Estimates for ideal, clean interfaces

Pm$\bar{3}$m LaPb$_{3}$(110)/Pnma SrZrO$_{3}$(001) / surrogate r2SCAN+rVV10 (remark: this method failed a lab check: work of separation) / separation work: 1.05 J m⁻²
I4/m Nb4N5(100) on P4/nmm SrHBr(001) / surrogate r2SCAN+rVV10 (remark: this method failed a lab check: work of separation) / separation work: 0.5 J m⁻²
I4$_{1}$/amd Sn(110)/Pm$\bar{3}$m TlCl(110) / surrogate r2SCAN+rVV10 (remark: this method failed a lab check: work of separation) / separation work: 0.4 J m⁻²
I4/mmm In(110)/Im$\bar{3}$m V(110) / surrogate r2SCAN+rVV10 / separation work: 2.7 J m⁻²
P42/mnm RuO2(100) on Cmc21 K2Se3(100) / surrogate r2SCAN+rVV10 (remark: this method failed a lab check: work of separation) / separation work: 1.03 J m⁻²
P6$_{3}$/mmc Zn(0001)/Pm$\bar{3}$n Nb$_{3}$Au(110) / surrogate r2SCAN+rVV10 / separation work: 3.41 J m⁻²
Ag(001)/CrB-structured YSi(111) interface / surrogate r2SCAN+rVV10 (remark: this method has passed no lab check, and failed one on pairs that react) / ideal work of separation (W$_{sep}$): 1.84 J m⁻²
Fm$\bar{3}$m ZrN(100)/P4$_{2}$/nmc HgI$_{2}$(001) / surrogate r2SCAN+rVV10 (remark: this method failed a lab check: work of separation) / separation work: 0.89 J m⁻²
Cmcm V$_{2}$B$_{3}$(010)/Pm$\bar{3}$m LaCd(100) / surrogate r2SCAN+rVV10 / separation work: 2.6 J m⁻²
NiAl(110)/C-terminated antiperovskite-structured Ti$_{3}$AlC(111) interface / surrogate r2SCAN+rVV10 (remark: this method has passed no lab check, and failed one on pairs that react) / ideal work of separation (W$_{sep}$): 3.67 J m⁻²
Im-3m Li(110) on F-43m BeSe(100) / surrogate r2SCAN+rVV10 (remark: this method failed a lab check: work of separation) / separation work: 1.18 J m⁻²
Fm$\bar{3}$m Ni(100)/Pmmn TaNi$_{3}$(010) / surrogate r2SCAN+rVV10 / separation work: 4.49 J m⁻²
Ccce AuSn4(001) on I4/mmm ZrH2(101) / surrogate r2SCAN+rVV10 / separation work: 1.36 J m⁻²
R$\bar{3}$m MoB$_{2}$(10$\bar{1}$4)/P$\bar{3}$m1 Ta$_{2}$C(0001) / surrogate r2SCAN+rVV10 / separation work: 5.18 J m⁻²
P6$_{3}$/mmc Re(10$\bar{1}$0)/Pnma MoGe$_{2}$(001) / surrogate r2SCAN+rVV10 / separation work: 4.23 J m⁻²
P$\bar{6}$m2 MoP(0001)/Amm2 BaTiO$_{3}$(100) / surrogate r2SCAN+rVV10 (remark: this method failed a lab check: work of separation) / separation work: 3.2 J m⁻²
Fm$\bar{3}$m Cu(111)/Fm$\bar{3}$m Ag(100) / surrogate r2SCAN+rVV10 / separation work: 2.6 J m⁻²
R$\bar{3}$m Pt$_{3}$Te$_{4}$(0001)/P2$_{1}$/m TiS$_{3}$(001) / surrogate r2SCAN+rVV10 (remark: this method failed a lab check: work of separation) / separation work: 0.36 J m⁻²
Im$\bar{3}$m Fe(110)/I4/mcm Ta$_{2}$Ni(211) / surrogate r2SCAN+rVV10 / separation work: 4.99 J m⁻²
Fm$\bar{3}$m Ca(110)/P$\bar{6}$m2 WC(10$\bar{1}$0) / surrogate r2SCAN+rVV10 / separation work: 2.79 J m⁻²
Cc Ga$_{2}$Se$_{3}$(010)/F$\bar{4}$3m ErNiSb(110) / surrogate r2SCAN+rVV10 / separation work: 1.36 J m⁻²
Pm-3m Ti3AlC(111) on P-3c1 Mg4Nb2O9(0001) / surrogate r2SCAN+rVV10 (remark: this method failed a lab check: work of separation) / separation work: 2.34 J m⁻²
I4/mmm In(101) on P3121 GaPO4(0001) / surrogate r2SCAN+rVV10 (remark: this method failed a lab check: work of separation) / separation work: 1.48 J m⁻²
Cmcm SrSn(010)/P$\bar{3}$m1 MgI$_{2}$(0001) / surrogate r2SCAN+rVV10 (remark: this method failed a lab check: work of separation) / separation work: 0.29 J m⁻²